compound & symmetry & case & functional & remark & result \\
\hline
Cu₃Sn(001) [Pmmn] deposited on GaN(101̄0) [P6₃mc] & - & - & ML-r²SCAN+rVV10 & this method failed a lab check & ideal work of separation 1.62 J/m² \\
amorphous In20S80 & - & - & ML-r²SCAN with HSE06's shift & a learned potential made the glass; this method failed a lab check & estimated Tauc gap energy ET 1.92 eV \\
YZr₂Ta₄Al₆V₃ & P3 & - & ML-r2SCAN & - & B0 132 GPa \\
YBiO₄ & C2/c & at 300 K & ML-r2SCAN & - & κL (isotopically pure) 4.4 W/mK \\
Rb₂ZrF₆ & P3̄m1 & - & ML-r2SCAN & - & electronic part of the relative permittivity (εel) 2.16 \\
amorphous B55Si29Ti12C4 at 1.741 g/cm³ & - & - & ML-r²SCAN+rVV10 & a learned potential made the glass & energy of formation 0.18 eV/atom \\
Fe₂B(001) [I4/mcm] deposited on BaS₃(101) [P4̄2₁m] & - & - & ML-r²SCAN+rVV10 & this method failed a lab check & ideal work of separation 2.35 J/m² \\
LiCd₂AlTe₄(110) surface & I4̄ & - & ML-r2SCAN & - & E_surf 0.35 J/m² \\
Au4Cu3In & P4/mmm & - & ML-r2SCAN & - & unscreened plasma frequency 7.86 eV \\
amorphous Si74Al26 oxynitride with 24% N & - & - & ML-r2SCAN & a learned potential made the glass & ΔEf -2.43 eV/atom \\
Lu2CrO6 & I-42m & (102) surface, from the bulk band edges & ML-r2SCAN & - & VBM depth below vacuum 7.31 eV \\
non-crystalline S₂₀Sb₁₆Se₃₉Te₂₅ & - & - & ML-r²SCAN with HSE06's shift & a learned potential made the glass; this method failed a lab check & estimated Tauc gap energy ET 0.93 eV \\
Im-3m Fe(111) on C2/c BiVO4(11-1) & - & - & ML-r²SCAN+rVV10 with HSE06 band edges & this method failed a lab check & ΦBn 0.46 eV \\
Li₆MgXe₂Br₈Cl₄ & P6̄m2 & - & ML-r2SCAN & - & formation energy from the elements -1.39 eV/atom \\
MgCoSb₆ & P3̄m1 & - & ML-r²SCAN+rVV10 & - & unscreened plasma frequency 2.90 eV \\
MgNb₂O₆ & C2/m & magnesium interstitial (Mgᵢ), in the growth that favours it most & ML-r²SCAN with HSE06 band edges & further charges may be stable & defect formation energy E^f for a mid-gap Fermi level -1.07 eV \\
body-centered tetragonal In & - & iridium dissolved at low concentration & ML-r2SCAN & - & E_sol relative to the pure solute element 0.75 eV \\
Li₄Mn₄CdO₁₁ & P1̄ & - & ML-r²SCAN+U and HSE06 & - & static relative permittivity 14.2 \\
amorphous SiO₂/HfO₂ gate stack with 75% Ag–25% Ta oxide dipole layer & - & - & ML-r2SCAN & a learned potential made the glass; this method failed a lab check; the HfO2 is largely crystalline & ΔVth -0.857 V \\
6H-SiC(0001̄) with an Y₃Si₅ overlayer & - & - & ML-r²SCAN with HSE06 band edges & this method failed a lab check & ΦBn 1.81 eV \\
TiAl(110) [P4/mmm] on SiC₂N₄(100) [Pn3̄m] & - & - & ML-r²SCAN+rVV10 with HSE06 band edges & this method failed a lab check & ΦBn 2.71 eV \\
Hf₂Cu₇ & C2/m & - & ML-r2SCAN & - & rigidity modulus 56 GPa \\
Si(110) with a HfOs overlayer & - & - & ML-r²SCAN with HSE06 band edges & this method failed a lab check & ΦBn 0.35 eV \\
Li₂MgMnSc₂O₆ & Fddd & - & ML-r²SCAN+U and HSE06 & - & static relative permittivity 20.5 \\
La₄Th₇P₈Pd₂₁ & I4/mmm & - & ML-r2SCAN & - & B0 130 GPa \\
Ca₂₄Ge₈Se₃O(001) surface & I4̄2d & - & ML-r²SCAN+rVV10 & - & VBM depth below vacuum 2.90 eV \\
non-crystalline Ga₂O₃-WO₃-Al₂O₃ (37.4 mol% WO₃ and 13 mol% Al₂O₃, balance Ga₂O₃) & - & - & ML-r²SCAN+rVV10 & a learned potential made the glass & energy of formation -2.21 eV/atom \\
In0.375Ga0.625As/AlAs0.875Sb0.125 on GaAs0.625Sb0.375(001) & - & - & ML-HSE06 + spin-orbit coupling & this method failed a lab check & conduction band step from In₀.₃₇₅Ga₀.₆₂₅As to AlAs₀.₈₇₅Sb₀.₁₂₅ 0.60 eV \\
B₂₂P₃S₄ & P3̄m1 & phosphorus vacancy (V_P), in the growth that favours it most & ML-r²SCAN+rVV10 with HSE06 band edges & further charges may be stable & defect formation energy E^f for a mid-gap Fermi level 4.18 eV \\
β-(Al₀.₇₅In₀.₂₅)₂O₃/β-AlIn₀.₂₅Ga₀.₇₅O₃ interface, pseudomorphic on β-Ga₂O₃(2̄01) & - & - & an ML model of a dielectric-dependent hybrid + spin-orbit coupling & this method failed a lab check & conduction band step from β-Al₁.₅In₀.₅O₃ to β-AlIn₀.₂₅Ga₀.₇₅O₃ -0.38 eV \\
I4/mmm Ba2ZrO4(001) on R-3c Al2O3(0001), fit 2 & - & - & ML-r²SCAN+rVV10 with HSE06 band edges & - & valence band step from Al₂O₃ to Ba₂ZrO₄ 1.22 eV \\
NaTaTi₂O₃F₈ & R3m & - & ML-r2SCAN & - & valence-band hole effective mass 4.5 mₑ \\